Surrogate-model predictions

At the ML-estimated r²SCAN+rVV10 level, Zr(0001) on a Ni₂In₃(101̄0) substrate shows a work of separation of 3.32 J/m². At the ML-estimated r²SCAN+rVV10 level, LaRh(001) on a BaO(100) substrate (remark: this method failed a lab check: work of separation) shows a work of separation of 0.91 J/m². At the ML-estimated r²SCAN+rVV10 level, Ti₂AlN(0001) on a ZnAs(010) substrate (remark: this method failed a lab check: work of separation) shows a work of separation of 3.4 J/m². At the ML-estimated r²SCAN+rVV10 level, SiSe₂(100) on a MgTi₂O₅(001) substrate shows a work of separation of 0.23 J/m². According to ML-estimated r²SCAN+rVV10, I4/mcm Ta5Si3(101) on Pm-3m YB6(111) has a work of separation of 3.35 J/m². At the ML-estimated r²SCAN+rVV10 level, Ir₂P(100) on a NdCd(111) substrate shows a work of separation of 4.24 J/m². According to ML-estimated r²SCAN+rVV10, rhombohedral LaAlO₃(0001) on a LiO(0001) substrate has a work of separation of 1.2 J/m². According to ML-estimated r²SCAN+rVV10, CdSnAs₂(100) on an InAs(100) substrate has a work of separation of 1.4 J/m². At the ML-estimated r²SCAN+rVV10 level, NbC(100) on a Pt(100) substrate shows a work of separation of 3.42 J/m². According to ML-estimated r²SCAN+rVV10, Im-3 IrP3(100) on Cmc21 Rb2Se3(010) has a work of separation of 0.6 J/m². According to ML-estimated r²SCAN+rVV10, LaNi₂(111) on a TaGe₂(0001) substrate has a work of separation of 2.71 J/m². At the ML-estimated r²SCAN+rVV10 level, ZrSi₂(021) on a HfB₂(101̄1) substrate shows a work of separation of 2.94 J/m². According to ML-estimated r²SCAN+rVV10, δ-NbN(100) on a Ho(0001) substrate has a work of separation of 2.88 J/m². According to ML-estimated r²SCAN+rVV10, TaSi₂(0001) on a ScB₂(101̄1) substrate has a work of separation of 3.4 J/m². At the ML-estimated r²SCAN+rVV10 level, R-3 BaSnF6(01-12) on P41212 TeO2(100) shows a work of separation of 0.43 J/m². At the ML-estimated r²SCAN+rVV10 level, ZrSi₂(010) on an Ag₃Sn(100) substrate shows a work of separation of 2.1 J/m².